(111)-oriented cubic FePt3 surface (#221)
functional: ML-BEEF-vdW, on RPBE's structures
BEEF-vdW adsorption energy of OH: 0.26 eV

(112)-oriented tetragonal Sr4La3Y6Sc2Pd5 surface (#123)
functional: ML-BEEF-vdW, on RPBE's structures
ΔE_ads of S* (DFT, BEEF-vdW): -3.71 eV